O9TiV3 (C2/c, monoclinic), (110) facet
functional: ML-r2SCAN
electron work function: 6.23 eV

NaLi2B6C15N3 (Pnma)
functional: ML-r2SCAN
hole eff. mass: 0.48 m0

Ir2Au5 (C2/c), (201) surface
functional: ML-r2SCAN
E_surf: 1.19 J/m^2

tetragonal WSi2(110) contact to tetragonal Ba2SnO4(001)
functional: ML-r2SCAN+rVV10 with HSE06 band edges
remark: this method failed a lab check
Schottky barrier to the conduction band: 0.88 eV